# Surrogate-model predictions for known or invented materials (not calculations)

| compound | functional | result |
|---|---|---|
| ZnS0.8125Te0.1875/GaAs0.6875P0.3125 on Al0.9375Ga0.0625As0.375P0.625(001) | ML-HSE06 with spin–orbit coupling | estimated Eg(ZnS0.8125Te0.1875) 2.41 eV |
| HgMgSe (Hg fraction 0.6875)/In0.25Al0.75As0.5Sb0.5 on GaSb(110) | ML-HSE06 with spin–orbit coupling | estimated Eg(Hg0.6875Mg0.3125Se) 0.68 eV |
| InGaAs (In fraction 0.6875)/In0.5Al0.5As0.5P0.5 on Al0.1875Ga0.8125Sb(001) | ML-HSE06 with spin–orbit coupling | estimated Eg(In0.6875Ga0.3125As) 0.233 eV |
| In0.75Ga0.25As/Al0.875Ga0.125As0.875P0.125 on Ge(110) | ML-HSE06 with spin–orbit coupling | estimated Eg(In0.75Ga0.25As) 0.469 eV |
| InAs/AlGaSb (Al fraction 0.5625) on GaAs(001) | ML-HSE06 with spin–orbit coupling | estimated Eg(InAs) 0.343 eV |
| InAs/In0.25Al0.1875Ga0.5625Sb on GaSb(001) | ML-HSE06 with spin–orbit coupling | estimated Eg(InAs) 0.256 eV |
| In0.5Al0.5As0.625Sb0.375/In0.6875Al0.3125As on Al0.9375Ga0.0625Sb(110) | ML-HSE06 with spin–orbit coupling | estimated Eg(In0.5Al0.5As0.625Sb0.375) 0.73 eV |
| SiSn (Sn fraction 0.03125)/InGaAs (In fraction 0.125) on In0.45Ga0.55As(110) | ML-HSE06 with spin–orbit coupling | estimated Eg(Si0.96875Sn0.03125) 0.471 eV |